{"compound": "cubic ZnS(110) on Si₂N₂O(100), fit 2", "method": "ML-r2SCAN+rVV10 with HSE06 band edges", "valence band offset ΔEv (positive if lower in Si₂N₂O) [eV]": 0.85}
{"compound": "MgSiN₂(010)/In(101) interface", "method": "ML-r2SCAN+rVV10 with HSE06 band edges", "n-type Schottky barrier [eV]": 2.76}
{"compound": "Pd₅Ga₆", "space_group": "Immm", "method": "ML-DFT-r2SCAN", "predicted band gap [eV]": 0.00}
{"compound": "antimony (Sb)", "space_group": "R3̄m", "system": "single niobium impurity atom", "method": "ML-r2SCAN+rVV10", "solution energy relative to the elemental solute [eV]": 1.64}